Rough figures, taken from calculations and perturbed at random.

For a system consisting of migration of the P(Ge)–V(Ge) pair in diamond-cubic Ge (Fd-3m, #227, -1 charge state) (remark: At the lowest form or the saddle a carrier is only weakly bound, and spreads over much of the supercell), the approximate r2SCAN ΔE_m for 3D migration is about 1.00 eV.
Property: ΔE_m for 3D migration; system: Agᵢ diffusion in monoclinic O₂Zr (P2₁/c, #14, +1 charge state); approximate r2SCAN value: about 2.60 eV.
The approximate r2SCAN result for the (0 0 1) in-plane migration barrier of migration of the La(Ga)–V(Ga) pair in wurtzite GaN (P6₃mc, #186, -3 charge state) is 3.23 eV.
Approximate HSE06 puts the ΔE_m ([0 0 1] direction) for Niᵢ diffusion in polar orthorhombic HfO₂ (Pca2₁, #29, +2 charge state, unpaired electrons: 2) at about 1.91 eV.
